Estimated by a model fitted to DFT

At the estimated r2SCAN+rVV10 level, Pmn21 TaIrTe4(001) on Cmcm CaAg(001) shows a work of separation of 1 J/m². At the estimated r2SCAN+rVV10 level, a MnIr(110) [P4/mmm]/TiSe2(0001) [P-3m1] junction shows a work of separation of 1.6 J/m². At the estimated r2SCAN+rVV10 level, a Pd3Te2(110) [Cmcm]/ZrPtGe(001) [Pnma] junction shows a work of separation of 2.9 J/m². At the estimated r2SCAN+rVV10 level, a Ta2N(11-2-1) [P-31m]/Co2MnSn(110) [Fm-3m] junction shows a work of separation of 3.8 J/m². According to estimated r2SCAN+rVV10, a Ti9Se2(010) [Pbam]/Ti3Al(0001) [P63/mmc] junction has a work of separation of 3.1 J/m². At the estimated r2SCAN+rVV10 level, a Hf5Te4(100) [I4/m]/PbO(100) [Pbcm] junction (remark: this method failed a lab check: work of separation) shows a work of separation of 0.2 J/m². At the estimated r2SCAN+rVV10 level, a Cu(111) [Fm-3m]/ThNi2(10-10) [P6/mmm] junction shows a work of separation of 3.2 J/m². According to estimated r2SCAN+rVV10, Pm-3m VRh3(100) on Pm-3m YZn(100) has a work of separation of 4 J/m². According to estimated r2SCAN+rVV10, C2/m NbSb2(20-1) on P-62m Pd2Si(11-21) has a work of separation of 1.9 J/m². At the estimated r2SCAN+rVV10 level, Fm-3m Rh2P(100) on Fm-3m Co2FeAl(110) shows a work of separation of 4.7 J/m². According to estimated r2SCAN+rVV10, F-43m GaSb(100) on Fm-3m LiI(100) has a work of separation of 0.4 J/m². At the estimated r2SCAN+rVV10 level, a TaRu(101) [P4/mmm]/Ir3Ge7(110) [Im-3m] junction shows a work of separation of 3.4 J/m². At the estimated r2SCAN+rVV10 level, Cmce Ga(100) on P63/mmc Ru(0001) shows a work of separation of 3.7 J/m². According to estimated r2SCAN+rVV10, a CuAl2(110) [I4/mcm]/AgLaOS(001) [P4/nmm] junction (remark: this method failed a lab check: work of separation) has a work of separation of 1.9 J/m². According to estimated r2SCAN+rVV10, P4/mmm NbRu(110) on Pnma GeS(100) (remark: this method failed a lab check: work of separation) has a work of separation of 2.3 J/m². At the estimated r2SCAN+rVV10 level, a CuCl(110) [F-43m]/BAs(110) [F-43m] junction shows a work of separation of 0.7 J/m². According to estimated r2SCAN+rVV10, I-4 Cu2ZnGeTe4(001) on I4/mcm Ba3TiS5(001) has a work of separation of 1.1 J/m². According to estimated r2SCAN+rVV10, an Y2BiO2(001) [I4/mmm]/CaSnO3(0001) [R-3] junction (remark: this method failed a lab check: work of separation) has a work of separation of 1.9 J/m². According to estimated r2SCAN+rVV10, a LaRh2(100) [Fd-3m]/NdHg(100) [Pm-3m] junction has a work of separation of 3.6 J/m². At the estimated r2SCAN+rVV10 level, I4/mcm Hf2Ge(101) on P-3m1 ZrS2(0001) (remark: this method failed a lab check: work of separation) shows a work of separation of 1.2 J/m². At the estimated r2SCAN+rVV10 level, a SmRh(110) [Pm-3m]/Ti6O(0001) [P-31c] junction shows a work of separation of 3.6 J/m². At the estimated r2SCAN+rVV10 level, a SrF2(110) [Fm-3m]/Ag2O(110) [Pn-3m] junction shows a work of separation of 0.8 J/m². According to estimated r2SCAN+rVV10, a TiTe2(0001) [P-3m1]/HfB2(0001) [P6/mmm] junction has a work of separation of 2.2 J/m². At the estimated r2SCAN+rVV10 level, a Nb6C5(110) [C2/m]/Ni2In3(10-10) [P-3m1] junction shows a work of separation of 3.3 J/m².